Rough figures, taken from calculations and perturbed at random.

With the approximate r2SCAN+rVV10 functional, the rigid work of separation for Pt(100)/monolayer SnSe (remark: the sheet didn't stay whole) works out to 3.02 J m-2.
Here the electron Schottky barrier for the 3C-SiC(110)–CuZn interface (remark: this method failed its lab check) is given by approximate r2SCAN with HSE06 band edges as 0.9 eV.
Method: approximate r²SCAN; property: strongest segregation energy; structure: In in Co at 800 K; value: -1.09 eV.
Within the approximate r2SCAN (VASP, relaxed) approximation, the E_seg (bulk → site) for the aluminum dopant replacing silicon at site 4 of atomic plane 4 (coordinated by 4 Si) at the interface between silicon and amorphous Ti0.50Si0.50, sample 9 takes the value about -0.92 eV.
In the case of Ca migration by the interstitial mechanism in InGaAs2 (P-4m2, ordered zinc-blende, charge +2), the 3D migration energy Em (upper bound) from approximate r²SCAN is about 1.05 eV.
For the association energy for neutral pair from neutral constituents (positive if bound) of a N(As)-H(i) pair in GaAs, approximate HSE yields 1.8 eV.
Modelling diffusion of interstitial O in GaN (q=0) with approximate HSE, one finds that the migration barrier in the (0 0 1) plane is about 2.37 eV.
Estimated valence band offset of Ge with respect to Al0.6875Ga0.3125P0.875Sb0.125 for the Ge/Al0.6875Ga0.3125P0.875Sb0.125 interface, (110) orientation, at the in-plane lattice constant of Ge (approximate HSE06 + spin-orbit coupling): about 0.98 eV.
The table lists the approximate HSE association energy for neutral pair from neutral constituents (positive if bound) for F on N's site next to F on N's site in wurtzite GaN (P63mc) as about 1.80 eV.
For Al with Na in solid solution (400 K), approximate r²SCAN gives the strongest segregation energy as about -0.95 eV.
Within the approximate r2SCAN+rVV10 with HSE06 band edges approximation, the valence band offset of WSi2N4 with respect to SnS for SnS/WSi2N4 bilayer (remark: this method failed a lab check: barrier for holes) takes the value -0.92 eV.
System: diffusion of interstitial Ti in polar orthorhombic HfO2 (Pca21, q=+2, unpaired electrons: 2) (remark: r2SCAN's barrier changed by +0.40 eV from the smaller supercell to the larger, so it may not be converged in the cell's size; If the spin changes on the way, to 0 unpaired electrons, the barrier in r2SCAN could be as low as 2.57 eV); functional: approximate HSE; migration barrier Em in the [0 0 1] direction: 2.9 eV.
For a system consisting of diffusion of interstitial Sb in rutile GeO2 (P42/mnm, q=+5), the approximate r²SCAN migration barrier Em in the [0 1 0] direction is 2.8 eV.
For Re(Mo) in molybdenite (MoS2) (P63/mmc) (remark: the donor level of Re_Mo is probably too deep; at or just beyond a band edge in HSE06), the approximate HSE charge-state transition level (0/-) referenced to the VBM is 0.99 eV.
